# Values estimated by a neural network for known or invented materials (not first-principles results)

ML-r2SCAN run on Y2O2(TeO4) (Ccce), (110) face, from the bulk band edges finished: ionization potential = 7.0 eV
ML-HSE06 run on Sr2FePO6 (P2_1/c), (010) face, from the bulk band edges finished: ionization potential = 7.3 eV
ML-HSE06 run on Cd2SnP4 (Pnma), (100) face, from the bulk band edges finished: ionization potential = 5.3 eV
ML-r2SCAN run on C2H3O3PPb (R-3), (0001) surface, from the bulk band edges finished: ionization potential = 5.7 eV
ML-HSE06 run on Na3OF (Pm-3m), (210) surface, from the bulk band edges finished: ionization potential = 4.3 eV
ML-r2SCAN run on In2SiSe5 (P2_1/c), (111) face, from the bulk band edges finished: ionization potential = 6.1 eV
ML-HSE06 run on potassium calcium trifluoride (Pm-3m), (100) face, from the bulk band edges finished: ionization potential = 8.2 eV
ML-HSE06 run on CTAS (calcium tantalum aluminum silicate), (10-10) face, from the bulk band edges finished: ionization potential = 8.8 eV
ML-r2SCAN run on Sn14H2C2O25 (P2/m), (001) surface, from the bulk band edges finished: ionization potential = 6.3 eV
ML-r2SCAN+U run on Fe3O2F4 (P4_2/mnm), (110) face, from the bulk band edges finished: ionization potential = 6.1 eV
ML-r2SCAN run on Sr2ZrGe4O12 (P4/nbm), (001) face, from the bulk band edges finished: ionization potential = 5.0 eV
ML-r2SCAN+rVV10 run on ZrSeS2 (P2_1/m), (001) face, from the bulk band edges finished: ionization potential = 5.7 eV
ML-HSE06 run on SrCaMnF6 (P312), (0001) surface, from the bulk band edges finished: ionization potential = 7.0 eV
ML-HSE06 run on Ca2CO4 (P21/c), (100) surface, from the bulk band edges finished: ionization potential = 6.4 eV
ML-r2SCAN+U run on NaMgCrF6 (P-31c), (0001) face, from the bulk band edges finished: ionization potential = 6.4 eV
ML-HSE06 run on potassium lutetium sulfide (R-3m), (0001) face, from the bulk band edges finished: ionization potential = 2.2 eV